| crystal | symmetry | case | functional | solution energy referenced to the solute's elemental chemical potential [eV] |
|---|---|---|---|---|
| In (indium) | P6_3/mmc | Au in dilute solid solution | ML-r²SCAN | 0.03 |